Estimates, from a fitted model

# ML-estimated elastic constant C44 [GPa]; ML-estimated Debye characteristic temperature [kelvin]; ML-estimated fusion temperature [kelvin]; ML-estimated volume per atom [Å³ per atom]; ML-estimated enthalpy of formation [eV/atom]
Sr2Ge7O16, 43 423 1542 12.63 -2.24
CS, 1.3 137 217 24.1 0.37
MoBe$_{2}$, 150 739 2279 10.32 -0.32
Al1.69V0.31, 72 539 1347 15.73 -0.18
Mo$_{1.19}$Nb$_{0.81}$, 71 388 2508 16.39 -0.12
Mg$_{0.96}$Mn$_{0.04}$O$_{2}$H$_{2}$ (No. 164), 23 568 1004 8.19 -1.89
samarium disulfide (SmS$_{2}$), 46 315 1866 21.0 -1.99
HoCo2N2C, 90 440 1662 10.79 -0.63
CaCd$_{2}$, 22 221 972 25.7 -0.32
Hf$_{0.952}$P$_{1.6}$As$_{0.4}$ (No. 191), 69 411 1809 16.78 -0.97
Ti0.33V0.67, 31 293 1732 15.28 -0.04
GeH$_{4}$O$_{4}$, 17 389 553 9.55 -1.35
LaGe$_{3}$, 42 288 1374 21.6 -0.58
germanium monoxide (GeO), 43 380 1023 15.04 -1.41
SiAg, 41 306 952 17.46 0.09
Ce$_{6}$B$_{16}$Rh$_{7}$ (No. 225), 80 415 1966 12.47 -0.74